Ba3 Cd5 Ge12 Hg5 Sr3 [P4mm, #99] was studied in ML-r²SCAN, where its bulk modulus K equals 48.9 GPa.
Within ML-r2SCAN+rVV10, the (001) facet of Fe5 P4 Ti3 [Pm, #6] is found to have a WF of 4.11 eV.
F5 H1 Mn3 [Cmmm, #65] was studied in ML-r²SCAN, where its average electron effective mass equals 0.58 mₑ.
C3 In2 Ni5 [R-3m, #166] was studied in ML-r²SCAN, where its bulk modulus K equals 174 GPa.
Within ML-HSE06+SOC, the interface of InAlAs (In content 81.25%) with In0.75Ga0.25As0.0625P0.9375 on a (110) Ge substrate (remark: this method failed a lab check) is found to have a barrier height for electrons going from In0.8125Al0.1875As to In0.75Ga0.25As0.0625P0.9375 of 0.30 eV.
Within ML-r²SCAN, Sr and Rb on each other's sites in Rb2SrNp2O7 [I4/mmm] (charge: 0) is found to have an energy cost of swapping two nearby atoms of 0.57 eV.
the tetragonal CdGeAs2(100)/cubic AgI(110) heterojunction was studied in ML-r2SCAN+rVV10 with HSE06 band edges, where its barrier height for holes going from CdGeAs2 to AgI equals 0.76 eV.
The (001) surface of Pt3SnAu [Pnma] was studied in ML-RPBE, where its adsorption energy of atomic chlorine at the GGA-RPBE level equals -0.19 eV.
The (110) surface of MgPd2Sn [Fm-3m] was studied in ML-r²SCAN, where its DFT-r2SCAN adsorption energy of atomic oxygen equals 0.36 eV.
Within ML-r2SCAN+rVV10, cubic KF(100)/monoclinic BiVO4(11-1) (remark: this method failed a lab check) is found to have a work per unit area to separate the interface into two free surfaces of 0.43 J/m2.
a cubic Pt(100)/cubic CaO(100) Schottky contact, coincidence cell 2 was studied in ML-r2SCAN+rVV10 with HSE06 band edges (remark: this method failed a lab check), where its n-type SBH equals 2.93 eV.
Within ML-r2SCAN+rVV10, Li3PaNp2Te6 [C2/m] is found to have a shear modulus of 22.0 GPa.
Br5 In2 [P21/m, #11] was studied in ML-r2SCAN+rVV10 and PBEsol, where its high-frequency relative permittivity equals 4.31.
Within ML-r2SCAN with hybrid band edges, amorphous Si0.6Pr0.4O0.72N0.72 on top of 4H-SiC (remark: a learned potential made the glass; this method failed a lab check; 4f levels left out) is found to have an electron tunneling barrier of 1.09 eV.
crystalline Zr3Ba deposited on amorphous HfSiO4 was studied in ML-r²SCAN (remark: a learned potential made the glass; this method failed a lab check), where its Φm,eff equals 3.59 eV.
monolayer PtSe2 on PtTe was studied in ML-r2SCAN+rVV10 with HSE06 band edges (remark: this method failed a lab check), where its n-type SBH equals 0.84 eV.